At the ML-r2SCAN+rVV10 level, triclinic NaScSnSeO₂ (P1̄) shows an electron effective mass of 0.76 electron masses.
At the ML-r2SCAN+rVV10 level, triclinic K₆Mg₃ZrTi₂Se₁₂ (P1̄) shows an electron effective mass of 4.3 electron masses.
At the ML-r2SCAN+rVV10 level, LaZnAsO (R-3m) shows an electron effective mass of 0.53 electron masses.
At the ML-r²SCAN level, hexagonal CdSiBr₂F₄ (P6̄) shows an electron effective mass of 0.49 electron masses.
According to ML-r²SCAN, trigonal Ga₆ThTe₈ (P3̄m1) has an electron effective mass of 0.46 electron masses.
At the ML-r2SCAN+rVV10 level, orthorhombic ZnAl₂SnO₆ (Pna2₁) shows an electron effective mass of 0.34 electron masses.
At the ML-r²SCAN level, SrNb2O6 (C2/m) shows an electron effective mass of 1.46 electron masses.
At the ML-r2SCAN+U level, monoclinic Cu₃PdBr₈ (C2/m) shows an electron effective mass of 5.4 electron masses.
According to ML-r2SCAN+U, Mg14ZnMnSe16 (P4/mmm) has an electron effective mass of 0.272 electron masses.
According to ML-r²SCAN, monoclinic V₂Mo₃O₁₄ (P2₁/m) has an electron effective mass of 1.36 electron masses.
At the ML-r2SCAN+U level, orthorhombic Rb₂CoAuO₄ (Amm2) shows an electron effective mass of 5.3 electron masses.
At the ML-r2SCAN+rVV10 level, trigonal Ca(SCN)₂·4H₂O (P3₂21) shows an electron effective mass of 1.11 electron masses.
According to ML-r²SCAN, Sr3PuTc2N8 (P-3m1) has an electron effective mass of 7.4 electron masses.
At the ML-r2SCAN+rVV10 level, orthorhombic Fr(NH₃)₂NH₂ (C222₁) shows an electron effective mass of 0.43 electron masses.
At the ML-r2SCAN, without spin-orbit coupling, over all directions level, Ca2MgZnO4 (C2/m) shows an electron effective mass of 0.41 electron masses.
At the ML-r²SCAN level, orthorhombic Y₃BO₃N₂ (Pmmm) shows an electron effective mass of 0.58 electron masses.